Estimates, from a fitted model

Columns: ML-estimated linear expansion coefficient [10⁻⁶ K⁻¹]; ML-estimated characteristic Debye temperature [kelvin]; ML-estimated average volume per atom [Å^3]
TlFeS (P21/c, no. 14) = 19.1, 180, 20.8
La3Zr2Ta2N9 = 8.8, 450, 14.21
BaCdTe2S6 = 15.9, 200, 26.7
PdI0.1Br1.9 = 24.1, 130, 28.0
Ti15Si4N4 = 8.9, 590, 13.56
Fe4O12Pt3 (R-3, no. 148) = 6.7, 440, 10.54
NiO2 = 9.4, 470, 9.76
Pt(WO4)2 = 7.2, 320, 13.20